Estimated by a model fitted to DFT

| compound | method | interface separation energy [J/m2] |
|---|---|---|
| P6/mmm NdGa2(10-12) grown on Pm-3m ThRh3(110) | surrogate r2SCAN+rVV10 | 4.14 |
| P63/mmc WSe2(0001) grown on I4/mmm Ca4Bi2O(001) | surrogate r2SCAN+rVV10 | 0.39 |